Surrogate-model predictions

With estimated HSE06, we obtain for the Cu_i-Mn_i complex in α-Al2O3 (remark: shallow levels aren't counted) a (+5/+4) level measured from the valence band maximum of 1.07 eV.
With ML-HSE06, we obtain for Mn on the Si site paired with Sn substituting for Si in β-Si3N4 (remark: shallow levels aren't counted) a transition level above valence band (0/-1) of 2.09 eV.
With surrogate HSE06, we obtain for interstitial Mo diffusion in LaAlO3 (space group R-3c) (rhombohedral, charge +1) a migration enthalpy of 1.92 eV.
With ML-predicted HSE06, we obtain for the V_Hf-K_i complex in HfZrO4 (space group Pc) (an ordered alloy) (remark: shallow levels aren't counted) a 0/-1 level, VBM-referenced of 1.51 eV.
With ML-HSE06, we obtain for Fe(i) carrying total charge +1 in anatase TiO2 a migration barrier of 0.78 eV.
With ML-estimated HSE06, we obtain for the W_Zr-C_i pair in monoclinic ZrO2 (space group P21/c) (remark: shallow levels aren't counted) a transition level below conduction band (+5/+4) of 2.94 eV.
With ML-HSE06, we obtain for Cu on the Hf sublattice and the Se-on-O substitution on neighbouring sites in monoclinic HfO2 a charge-conserving binding energy for Cu_Hf(-2) + Se_O(0) → Cu_Hf–Se_O(-2) of 1.67 eV.
Calculations on the B_Ge-Pt_Ge complex in diamond-cubic Ge (space group Fd-3m) with ML-predicted HSE06 (remark: shallow levels aren't counted) yield a -1/-2 charge-state transition energy above the VBM of 0.72 eV.
With estimated HSE06, we obtain for a Ga_Si substitution paired with interstitial H in α-quartz SiO2 (remark: shallow levels aren't counted) a +1/0 ionization level above the VBM of 0.23 eV.
With estimated HSE06, we obtain for a nearest-neighbor pair of Sb on the Si site and a B atom occupying a C site in 4H-SiC (space group P63mc) a complex binding energy, B_C(-1) + Sb_Si(+1) → B_C–Sb_Si(0) of 1.02 eV.
Calculations on the Te_O-Zr_Si pair in zircon-type HfSiO4 with surrogate HSE06 yield a binding energy (positive if they attract) (Te_O(0) + Zr_Si(0) → Te_O–Zr_Si(0)) of 0.54 eV.
With ML-estimated HSE06, we obtain for the nearest-neighbour pair of interstitial Cu and the Cl_i defect in silicon a complex binding energy with E_F at the valence band's top of -0.06 eV.
Calculations on the Mg_B-V_B complex in cubic BN with ML-HSE06 yield a binding energy in the neutral charge state of 2.29 eV.
Calculations on a B_Mg substitution paired with a C_Mg substitution in MgO (space group Fm-3m) with surrogate HSE06 (remark: shallow levels aren't counted) yield a -2/-3 level, VBM-referenced of 6.11 eV.
Calculations on the Cr_Co–V_Co complex in fluorite-type CoSi2 with ML-predicted r2SCAN yield a migration barrier of 2.58 eV.
Calculations on migration of the vanadium interstitial in aluminum nitride (space group #186) (wurtzite, q=+3) with ML-estimated r2SCAN yield a migration barrier of 2.24 eV.
Calculations on the Be_Sc-V_Sc pair carrying total charge -4 in bixbyite Sc2O3 with ML-predicted r2SCAN yield a long-range migration barrier of 2.02 eV.
Calculations on a nearest-neighbor pair of Hf substituting for In and a F atom occupying a P site in zinc-blende InP with estimated HSE06 yield a binding energy (positive if they attract) (F_P(0) + Hf_In(+1) + 2 e⁻ → F_P–Hf_In(-1)) of 0.58 eV.
Calculations on Co_int^0 in SnO2 (rutile) with ML-r2SCAN yield a hopping barrier for long-range diffusion of 0.2 eV.
With ML-predicted HSE06, we obtain for the Hf_Ga-Sr_Ga complex in β-Ga2O3 (remark: shallow levels aren't counted) a +1/0 level, VBM-referenced of 0.61 eV.
Calculations on a Sn_Ga substitution beside Nb at a Ga site in zinc-blende GaAs (space group F-43m) with ML-predicted HSE06 yield a binding energy (positive if they attract) (Fermi level at the conduction band's bottom) of 0.09 eV.
Calculations on the nearest-neighbour pair of a vacancy on the W sublattice and the Na_i defect in 2H-WS2 (space group P63/mmc) with surrogate HSE06 yield an energy released by the reaction v_W(-2) + Na_i(+1) → v_W–Na_i(-1) of 1.39 eV.
Calculations on F at an interstitial site next to Lu occupying one Be site in wurtzite BeO (space group P63mc) with ML-HSE06 (remark: shallow levels aren't counted) yield a transition level above valence band (0/-2) of 7.98 eV.
Calculations on a single B atom replacing Ge with the Sb-on-Ge substitution as its nearest neighbour in rutile GeO2 with ML-estimated HSE06 (remark: shallow levels aren't counted) yield a transition level above valence band (+1/0) of 0.25 eV.
With ML-HSE06, we obtain for one Ru atom in place of a host Si atom adjacent to Co on the Si sublattice in SiGe, ordered as zinc blende (the real alloy is random) (remark: shallow levels aren't counted) a +1/0 thermodynamic level below the CBM of 0.66 eV.
With surrogate r2SCAN, we obtain for Se_i carrying total charge 0 in Y3Al5O12 (space group Ia-3d) (garnet) a migration barrier of 0.58 eV.
With ML-HSE06, we obtain for a Te_As substitution beside P in place of one In atom in CuAu-I ordered InGaAs2 (space group P-4m2) (an ordered alloy) a pair binding energy (P_In(0) + Te_As(+1) → P_In–Te_As(+1)) of 0.58 eV.
With ML-HSE06, we obtain for the first-neighbour pair formed by the B_Sr substitutional defect and Na at a site normally held by Sr in tetragonal SrTiO3 a pair binding energy (B_Sr(+1) + Na_Sr(-1) → B_Sr–Na_Sr(0)) of 0.02 eV.
Calculations on Ca in interstitial configuration with charge +2 in InGaZnO4 (ordered crystalline) with surrogate r2SCAN yield a migration barrier of 1.08 eV.
Calculations on an interstitial Mn atom and substitutional Si on the C site side by side in C (space group Fd-3m) with estimated HSE06 (remark: shallow levels aren't counted) yield a +2/+1 level, VBM-referenced of 1.77 eV.
Calculations on the interstitial Co atom in charge state +3 in La2O3 (hexagonal) with surrogate r2SCAN yield a long-range migration barrier of 1.44 eV.